ML-r2SCAN meta-GGA gives RuSb on Ga2AsSb(001) an interface energy E_int of 0.59 J m-2.